Task: estimate the ML-DFT (r2SCAN) result for Ac6Y12Br8O15F16 (P21/c).
Answer: mean electron effective mass 1.44 electron masses

Q: What does ML-r2SCAN+U give for SrMnMoO₅ (C2/c, #15)?
A: The mean electron effective mass is 2.10 electron masses.

Task: estimate the ML-r2SCAN+rVV10 result for HoW₂O₅Br (P1̄, #2).
Answer: mean electron effective mass 2.61 electron masses

Q: What does ML-DFT (r2SCAN) give for BiSbS₃ (P2₁/m, #11)?
A: The mean electron effective mass is 0.36 electron masses.

Task: estimate the ML-r2SCAN+rVV10 result for CsAg₃HfSe₄ (P4̄3m, #215).
Answer: mean electron effective mass 0.30 electron masses

Q: What does ML-r2SCAN+rVV10 give for YTeO₃(NO₃) (Cmce, #64)?
A: The mean electron effective mass is 6.0 electron masses.

Task: estimate the ML-r2SCAN+rVV10 result for Cs₆ScSb₃ (P2₁/m, #11).
Answer: mean electron effective mass 0.93 electron masses

Q: What does ML-DFT (r2SCAN) give for K₄NiV₅Se₁₅Cl (P4, #75)?
A: The mean electron effective mass is 4.8 electron masses.

Task: estimate the ML-r2SCAN+rVV10 result for Na₂Pt₃Sb₂O₁₂ (P1̄, #2).
Answer: mean electron effective mass 2.09 electron masses

Task: estimate the ML-r2SCAN+rVV10 result for Sr₂CdO₂I₂ (C2/m, #12).
Answer: mean electron effective mass 0.38 electron masses

Task: estimate the ML-r2SCAN+rVV10 result for Ge(BF₄)F (Cc, #9).
Answer: mean electron effective mass 1.63 electron masses

Q: What does ML-r2SCAN+rVV10 give for Sr₅Sb₃Br (P6₃/mcm, #193)?
A: The mean electron effective mass is 0.62 electron masses.

Task: estimate the ML-r2SCAN+rVV10 result for sodium tetrafluoroberyllate (Pnma, #62).
Answer: mean electron effective mass 0.61 electron masses

Q: What does ML-r2SCAN+U+rVV10 give for C₆H₈FeNaN₃O₁₀ (P2/c, #13)?
A: The mean electron effective mass is 4.6 electron masses.

Q: What does ML-DFT (r2SCAN) give for Cd₂Sn₃O₈ (P4₃32, #212)?
A: The mean electron effective mass is 0.250 electron masses.

Q: What does ML-r2SCAN+U give for Ba2NiPtS6 (Pbca)?
A: The mean electron effective mass is 2.18 electron masses.